{"compound": "cubic InSb(100) covered by kagome CoSn(10-10)", "method": "ML-r2SCAN+rVV10", "remark": "this method failed a lab check", "work of separation [J/m²]": 1.93}